Predictions of a model fitted to DFT for real and hypothetical materials (not calculations)

- Hf7Ti2V2O22 (space group P-1): ML-DFT-r2SCAN E(VB) − E(VB−1) in the spin channel of the valence-band maximum 0.269 eV
- SrZn2N2 (space group P-3m1), at 300 K: ML-DFT-r2SCAN lattice thermal conductivity 8.5 W/(m K)
- Co1 I2 Mg2 O2 (space group I4/mmm): ML-r2SCAN+U shifted to the HSE06 gap n (E ∥ c, λ = 589 nm) 2.10
- Mg3Ba3Cl2 (space group C2/m): ML-r2SCAN+rVV10 single-crystal elastic constant C66 12.3 GPa